Machine-learning estimates, not calculations

{"compound": "Pnnm CrB4(101) on Fm-3m Al(110)", "method": "ML-estimated r²SCAN+rVV10", "interfacial work of separation [J m⁻²]": 2.37}
{"compound": "Pm-3m SrTiO3(110) on I4/mmm Rb2HgO2(001)", "method": "ML-estimated r²SCAN+rVV10", "interfacial work of separation [J m⁻²]": 0.27}